1. O3TiPt8 (R3m): ML-r²SCAN formation energy from the elements -0.61 eV/atom
2. Ni7Ir2PtO12 (Cc): ML-r²SCAN+U formation energy from the elements -1.01 eV/atom